Sr7Ge8O22F2 [Pnnm] / ML-r²SCAN shifted to the HSE06 gap / estimated energy difference ΔE (absorption onset minus band gap): 0.458 eV
NiCdCsF5 [Imma, #74] / ML-r²SCAN shifted to the HSE06 gap / estimated energy difference ΔE (absorption onset minus band gap): 1.176 eV
Pb3Cu2Fe2Mg3Cs6Cl26 [Fm-3m, #225] / ML-r²SCAN+U+rVV10 shifted to the HSE06 gap / estimated energy difference ΔE (absorption onset minus band gap): 0.388 eV
C10H8AgI3O2 [P2/c] / ML-r²SCAN+rVV10 shifted to the HSE06 gap / estimated energy difference ΔE (absorption onset minus band gap): 0.149 eV
Sr(BrO3)2 [Fdd2] / ML-r²SCAN shifted to the HSE06 gap / estimated energy difference ΔE (absorption onset minus band gap): 0.075 eV
C12H12B2MnN2 [P-1, #2] / ML-r²SCAN+rVV10 shifted to the HSE06 gap / estimated energy difference ΔE (absorption onset minus band gap): 0.078 eV
SbSeAt [P3m1, #156] / ML-r²SCAN shifted to the HSE06 gap + SOC / estimated energy difference ΔE (absorption onset minus band gap): 0.100 eV
Hg3In2S6 [R3] / ML-r²SCAN+rVV10 shifted to the HSE06 gap / estimated energy difference ΔE (absorption onset minus band gap): 0.052 eV
In5Os(BO3)6 [P-1] / ML-r²SCAN shifted to the HSE06 gap / estimated energy difference ΔE (absorption onset minus band gap): 0.638 eV
CaTi4Ta6O24 [R-3, #148] / ML-r²SCAN shifted to the HSE06 gap / estimated energy difference ΔE (absorption onset minus band gap): 0.106 eV
sulphur dichloride (SCl2) [Pnma, #62] / ML-r²SCAN+rVV10 shifted to the HSE06 gap / estimated energy difference ΔE (absorption onset minus band gap): 0.149 eV
C6H6NO6PCd [P21/m, #11] / ML-r²SCAN+rVV10 shifted to the HSE06 gap / estimated energy difference ΔE (absorption onset minus band gap): 0.082 eV
InBiGe2S5 [Cmc21, #36] / ML-r²SCAN+rVV10 shifted to the HSE06 gap / estimated energy difference ΔE (absorption onset minus band gap): 0.246 eV
Mg2Ga2Sn2Te2O15 [P312] / ML-r²SCAN shifted to the HSE06 gap / estimated energy difference ΔE (absorption onset minus band gap): 0.296 eV
Ce2PbRb2S6 [C2/m, #12] / ML-r²SCAN+rVV10 shifted to the HSE06 gap / estimated energy difference ΔE (absorption onset minus band gap): 0.169 eV
CsTa(AsO4)2 [C2/m] / ML-r²SCAN shifted to the HSE06 gap / estimated energy difference ΔE (absorption onset minus band gap): 0.290 eV
RbRuW2O8 [C2/m, #12] / ML-r²SCAN shifted to the HSE06 gap / estimated energy difference ΔE (absorption onset minus band gap): 0.120 eV
MnCdS2 [R-3m, #166] / ML-r²SCAN shifted to the HSE06 gap / estimated energy difference ΔE (absorption onset minus band gap): 0.880 eV
CaK2Cl4 [Pbam, #55] / ML-r²SCAN+rVV10 shifted to the HSE06 gap / estimated energy difference ΔE (absorption onset minus band gap): 0.136 eV
Bi3Zn2CaRb2CsF18 [C2/c, #15] / ML-r²SCAN+rVV10 shifted to the HSE06 gap / estimated energy difference ΔE (absorption onset minus band gap): 0.114 eV
Rh2ScNa3O6 [C2/m, #12] / ML-r²SCAN shifted to the HSE06 gap / estimated energy difference ΔE (absorption onset minus band gap): 0.127 eV
AgLiK4Cs6Sb4 [P-1, #2] / ML-r²SCAN+rVV10 shifted to the HSE06 gap / estimated energy difference ΔE (absorption onset minus band gap): 0.325 eV
Ba3AlS4Cl [Pnma] / ML-r²SCAN+rVV10 shifted to the HSE06 gap / estimated energy difference ΔE (absorption onset minus band gap): 0.337 eV
Mo3BiCs3O12 [Pnma, #62] / ML-r²SCAN shifted to the HSE06 gap / estimated energy difference ΔE (absorption onset minus band gap): 0.045 eV